Surrogate-model predictions

ML-predicted r2SCAN+rVV10 gives P-3m1 Co2AlSi2(01-11) on Fm-3m Rh(100) a work of separation per unit area of 5.24 J m-2. ML-predicted r2SCAN+rVV10 predicts that an Os(0001) coating on ZrC(110) (rock salt type) (remark: this method has passed no lab check, and failed one on pairs that react) has an interface separation energy of 4.8 J m-2. ML-predicted r2SCAN+rVV10 predicts that Ti₃SiC₂(0001) [P6₃/mmc] on CuInO₂(112̄0) [R3̄m] (remark: this method failed a lab check: work of separation) has a work of separation per unit area of 4.31 J m-2. ML-predicted r2SCAN+rVV10 predicts that La₄Ti₃O₁₂(101̄4) [R3̄] on SrMoO₄(001) [I4₁/a] has a work of separation per unit area of 0.97 J m-2. ML-predicted r2SCAN+rVV10 predicts that Ti(0001) [P6₃/mmc] on W(100) [Pm3̄n] has a work of separation per unit area of 5.47 J m-2. ML-predicted r2SCAN+rVV10 gives TaSb₂(001) [C2/m] on Pd₇Se₄(010) [P2₁2₁2] a work of separation per unit area of 2.97 J m-2. ML-predicted r2SCAN+rVV10 gives SrAgP(101̄2) [P6₃/mmc] on MgBe₂N₂(101̄1) [P3̄m1] a work of separation per unit area of 0.66 J m-2. ML-predicted r2SCAN+rVV10 gives HfH₂(101) [I4/mmm] on LaOS(110) [Cmce] (remark: this method failed a lab check: work of separation) a work of separation per unit area of 1.08 J m-2. ML-predicted r2SCAN+rVV10 gives I41/a CaMoO4(001) on 4H SiC(11-20) a work of separation per unit area of 2.41 J m-2. ML-predicted r2SCAN+rVV10 gives AuZn(100) [Pm3̄m] on LiTl(100) [Pm3̄m] a work of separation per unit area of 1.96 J m-2. ML-predicted r2SCAN+rVV10 predicts that Li₂Se(111) [Fm3̄m] on KErTe₂(112̄0) [R3̄m] has a work of separation per unit area of 0.39 J m-2. ML-predicted r2SCAN+rVV10 predicts that CoAl₂O₄(100) [Fd3̄m] on BaCu₂O₂(001) [I4₁/amd] has a work of separation per unit area of 2.39 J m-2. ML-predicted r2SCAN+rVV10 predicts that CoSn₂(100) [I4/mcm] on Bi(011̄2) [R3̄m] has a work of separation per unit area of 0.88 J m-2. ML-predicted r2SCAN+rVV10 gives Mg(101̄0) [P6₃/mmc] on YPt₂(111) [Fd3̄m] a work of separation per unit area of 3.01 J m-2. ML-predicted r2SCAN+rVV10 predicts that RuAl(100) [Pm3̄m] on Ti₅Si₄(001) [P4₁2₁2] has a work of separation per unit area of 6.33 J m-2. ML-predicted r2SCAN+rVV10 predicts that RuB₂(110) [Pmmn] on Pt(110) [Fm3̄m] has a work of separation per unit area of 4.61 J m-2.